These calculated values have been blurred a little, so none is exact.

Within approximate hybrid DFT (HSE06), the (2+/0) CTL above the VBM for a pair made of P-site Se and In-site Si in zinc-blende InP (F4̄3m) (remark: at or just beyond a band edge in HSE06) comes to 1.7 eV.
We report the approximate hybrid DFT (HSE06) (2+/1+) CTL above the VBM for a pair made of N-site C and Si-site P in β-N₄Si₃ as about 0.60 eV.
When an oxygen divacancy in ferroelectric orthorhombic HfO₂ is treated with approximate DFT (r2SCAN), the (1+/0) CTL above the VBM is about 3.20 eV.
What does approximate DFT (r2SCAN) give for the (2+/1+) CTL above the VBM of Cl on C's site in 4H-SiC (P63mc)? 1.40 eV.
The approximate hybrid DFT (HSE06) data give the (2+/1+) CTL above the VBM for Sb on Si's site next to interstitial C in diamond cubic Si (Fd-3m) as about 0.4 eV.
Result for a pair made of Al-site Si and Al-site Ti in corundum (Al₂O₃), approximate hybrid DFT (HSE06) level, (1-/2-) CTL above the VBM: 7.40 eV.
As for N on O's site next to S on O's site in wurtzite ZnO (P63mc) (remark: N_O–S_O(+4) may not be converged; N_O–S_O can rearrange into a lower defect), the (4+/3+) CTL above the VBM with approximate PBE0 comes out at 0.71 eV.
This section concerns a pair made of N-site C and Al-site Ti in wurtzite AlN (P6₃mc), whose (0/1-) CTL above the VBM in approximate PBE0 is about 5.13 eV.
Our approximate DFT (r2SCAN) estimate of the (0/1-) CTL above the VBM for a La vacancy in A-La₂O₃ (remark: the host may rearrange around v_La(0); the host may rearrange around v_La(-1)) is 0.55 eV.
For a system consisting of a pair made of Al-site Mg and a N vacancy in wurtzite AlN (P6₃mc), the approximate hybrid DFT (HSE06) (0/1-) CTL above the VBM is about 4.47 eV.
For a system consisting of a pair made of Al-site Ga and Al-site La in sapphire (Al₂O₃), the approximate DFT (r2SCAN) (0/2-) CTL above the VBM is 6.38 eV.
Approximate hybrid DFT (HSE06) (1-/3-) CTL above the VBM for a pair made of Al-site Ge and Al-site Y in alpha-Al₂O₃ (R3̄c) (remark: Ge_Al–Y_Al(-3) may not be converged; some electrons of Ge_Al–Y_Al(-3) may be the host's own): about 7.5 eV.
If you need the (1+/1-) CTL above the VBM for a pair made of Zn on the Ga site and an O vacancy in GaInO₄Zn (P2/m, an ordered alloy), approximate hybrid DFT (HSE06) gives 3.1 eV.
The table lists the approximate DFT (r2SCAN) (1-/2-) CTL above the VBM for a pair made of N-site C and Ga-site Mg in wurtzite GaN (P6₃mc) as 1.63 eV.
Here the (2+/1+) CTL above the VBM for a pair made of S at a substitutional site and Se at a substitutional site in diamond cubic Si (Fd3̄m) is given by approximate hybrid DFT (HSE06) as 1.30 eV.
